Properties predicted by machine learning for materials that may not exist:

We ran ML-r²SCAN on PrSc2Ta12Fe9 (Fd-3m, cubic) (remark: probably metallic, and in good metals electrons carry most of the heat) and found that its κ_min is 0.809 W m-1 K-1. When CuNi2Ge3Se12 (C2/m, monoclinic) is calculated with ML-r2SCAN+rVV10 (remark: probably metallic, and in good metals electrons carry most of the heat), the κ_min is 0.520 W m-1 K-1. When HfBa2Al (P4/mmm) is calculated with ML-r²SCAN (remark: probably metallic, and in good metals electrons carry most of the heat), the κ_min is 0.314 W m-1 K-1. We ran ML-r²SCAN on Ba2Zr2Ti4Sn3O17 (Imm2, orthorhombic) and found that its κ_min is 1.09 W m-1 K-1. When Ga4V2O11 (P21/c, monoclinic) is calculated with ML-r²SCAN, the κ_min is 1.24 W m-1 K-1. We ran ML-r²SCAN on SmOs2Si2 (I4/mmm, tetragonal) (remark: probably metallic, and in good metals electrons carry most of the heat) and found that its κ_min is 0.91 W m-1 K-1. When Ba2Pd3Sn (R-3m, rhombohedral) is calculated with ML-r²SCAN (remark: probably metallic, and in good metals electrons carry most of the heat), the κ_min is 0.418 W m-1 K-1. When RhMgPdCu (R3m, rhombohedral) is calculated with ML-r²SCAN (remark: probably metallic, and in good metals electrons carry most of the heat), the κ_min is 0.94 W m-1 K-1. We ran ML-r²SCAN on YO (Cm, monoclinic) (remark: probably metallic, and in good metals electrons carry most of the heat) and found that its κ_min is 0.98 W m-1 K-1. We ran ML-r²SCAN on Fe8CuAs32Au7 (P-3m1, trigonal) (remark: probably metallic, and in good metals electrons carry most of the heat) and found that its κ_min is 0.747 W m-1 K-1. We ran ML-r²SCAN on Y2AuO4 (P4/mmm, tetragonal) (remark: probably metallic, and in good metals electrons carry most of the heat) and found that its κ_min is 0.95 W m-1 K-1. We ran ML-r²SCAN on Ga15TcON15 (Cm, monoclinic) and found that its κ_min is 1.63 W m-1 K-1. We ran ML-r²SCAN on La12Ga5Sn (Immm, orthorhombic) (remark: probably metallic, and in good metals electrons carry most of the heat) and found that its κ_min is 0.365 W m-1 K-1. We ran ML-r²SCAN on Pt3Sn4 (R-3m) (remark: probably metallic, and in good metals electrons carry most of the heat) and found that its κ_min is 0.538 W m-1 K-1. When BaAl4Se7 (Pmn21, orthorhombic) is calculated with ML-r²SCAN, the κ_min is 0.478 W m-1 K-1. When La6Th2Mn3Ga6Ni3 (P-3m1, trigonal) is calculated with ML-r²SCAN (remark: probably metallic, and in good metals electrons carry most of the heat), the κ_min is 0.563 W m-1 K-1. When LaHf5C6 (C2/m) is calculated with ML-r²SCAN (remark: probably metallic, and in good metals electrons carry most of the heat), the κ_min is 1.28 W m-1 K-1. When Mg2TiN2 (I-4) is calculated with ML-r2SCAN+rVV10 (remark: probably metallic, and in good metals electrons carry most of the heat), the κ_min is 1.66 W m-1 K-1. When Ca4GeSe5 (I4, tetragonal) is calculated with ML-r2SCAN+rVV10, the κ_min is 0.682 W m-1 K-1. When Rh2NB (P-3m1, trigonal) is calculated with ML-r²SCAN (remark: probably metallic, and in good metals electrons carry most of the heat), the κ_min is 1.46 W m-1 K-1. When Ca2SrMg9 (R-3m, rhombohedral) is calculated with ML-r²SCAN (remark: probably metallic, and in good metals electrons carry most of the heat), the κ_min is 0.732 W m-1 K-1. When Ta9Nb6Rh5 (Amm2) is calculated with ML-r²SCAN (remark: probably metallic, and in good metals electrons carry most of the heat), the κ_min is 0.90 W m-1 K-1. When Hf4AuInN2 (P-6m2, hexagonal) is calculated with ML-r²SCAN (remark: probably metallic, and in good metals electrons carry most of the heat), the κ_min is 0.87 W m-1 K-1. We ran ML-r²SCAN on KNaMnH9 (Pnma, orthorhombic) and found that its κ_min is 1.24 W m-1 K-1. When ScZr3Ta4 (I4/mmm, tetragonal) is calculated with ML-r²SCAN (remark: probably metallic, and in good metals electrons carry most of the heat), the κ_min is 0.583 W m-1 K-1. When Sr2Ga2HgSe4S2 (Pm, monoclinic) is calculated with ML-r2SCAN+rVV10, the κ_min is 0.459 W m-1 K-1. When VMnB4 (P6/mmm) is calculated with ML-r²SCAN (remark: probably metallic, and in good metals electrons carry most of the heat), the κ_min is 3.03 W m-1 K-1. We ran ML-r²SCAN on Cu2ZrNO2 (C2/m, monoclinic) and found that its κ_min is 1.11 W m-1 K-1. We ran ML-r²SCAN on Mg15Mn (P-6m2, hexagonal) (remark: probably metallic, and in good metals electrons carry most of the heat) and found that its κ_min is 0.95 W m-1 K-1. When Y2HfPd3Si4 (Cmmm) is calculated with ML-r²SCAN (remark: probably metallic, and in good metals electrons carry most of the heat), the κ_min is 0.93 W m-1 K-1. We ran ML-r²SCAN on Ba4Ca3In3Ga4 (C2/m) (remark: probably metallic, and in good metals electrons carry most of the heat) and found that its κ_min is 0.389 W m-1 K-1. When Mg3Co2Ge3 (P63/mcm) is calculated with ML-r²SCAN (remark: probably metallic, and in good metals electrons carry most of the heat), the κ_min is 1.03 W m-1 K-1.